Machine-learning estimates, not calculations

| Compound | Method | Remark | W_sep [J/m2] |
|---|---|---|---|
| I-43d Cu15Si4(110) on Cmcm BaPd(010) | ML-r2SCAN+rVV10 | - | 1.93 |
| ScNi2(100) (Fd-3m) on Ni2B(101) (I4/mcm) | ML-r2SCAN+rVV10 | - | 4.05 |
| ScRh3(111) (Pm-3m) on BiOCl(001) (P4/nmm) | ML-r2SCAN+rVV10 | this method failed a lab check: work of separation | 0.79 |
| P63/m Nb3S4(11-20) on Pmmn TaNi3(001) | ML-r2SCAN+rVV10 | - | 1.95 |
| LaMg(100) (Pm-3m) on InGaP2(112) (P-4m2) [zincblende (110)] | ML-r2SCAN+rVV10 | this method failed a lab check: work of separation | 2.06 |
| Zr5Si3(0001) (P63/mcm) on Ta4AlC3(0001) (P63/mmc) | ML-r2SCAN+rVV10 | - | 4.31 |
| orthorhombic perovskite-structured LaGaO3(010)/Mo(110) interface | ML-r2SCAN+rVV10 | this method failed a lab check: a work of adhesion's change between two substrates | 2.88 |
| V2GaC(10-10) (P63/mmc) on LaSe(100) (Fm-3m) | ML-r2SCAN+rVV10 | - | 1.31 |